# Estimates from a network trained on simulations for materials that may not exist (not first-principles results)

We ran ML-r2SCAN+rVV10 on cubic ZrN (100) deposited on orthorhombic WTe2 (001) (remark: this method failed a lab check) and found that its work of separation is 1.12 J/m².

We ran ML-HSE06 with spin-orbit coupling where it matters, over all directions on Ga5 O12 Sc3 in No. 8 and found that its mean electron mass is 0.41 electron masses.